Calculated results with some random noise added

When substitutional La on the Al sublattice next to Y substituting for Al in sapphire (Al2O3) is calculated with approximate HSE06, the reaction energy gain for La_Al(+1) + Y_Al(0) → La_Al–Y_Al(+1) is 0.51 eV.